| crystal | symmetry | case | functional | remark | result |
|---|---|---|---|---|---|
| Re in Mo at 800 K | - | - | ML-r²SCAN | - | grain boundary segregation free energy -0.28 eV |
| Ba₂ScPaO₆ | C2/m | - | ML-r²SCAN | - | formation energy from the elements -3.67 eV per atom |
| SrGe₂As₂ | P4₂mc | vacancy on the arsenic sublattice (VAs) | ML-r2SCAN+rVV10 with HSE06 band edges | further charges may be stable | (1-/0) charge transition level above the VBM 0.14 eV |
| Mg9Zn21W8 | P-6m2 | - | ML-r²SCAN | - | resistivity ρ at 300 K 34.4 μΩ-cm |
| Eu₃GaO₆(001) slab | Cmcm | - | ML-r²SCAN | - | r2SCAN Ead(H₂O) -1.01 eV |
| Ta₄Ni₃Se₁₆ | C2/m | - | ML-r2SCAN+rVV10 | - | Drude plasma energy ħΩ_p 1.48 eV |
| CuCdBe₂O₄ | Cmcm | - | ML-HSE | - | ion-clamped dielectric constant 4.02 |
| pentatungsten trisilicide (100) deposited on rhombohedral gallium oxide (101̄1) | - | - | ML-r2SCAN+rVV10 | this method failed a lab check | work of separation 2.05 J/m² |